# Machine-learning estimates (not calculations)

| Compound | Space group | Theory | Plasma energy [eV] |
|---|---|---|---|
| NiPdCuSn | F-43m, #216 | ML-r2SCAN meta-GGA | 7.28 |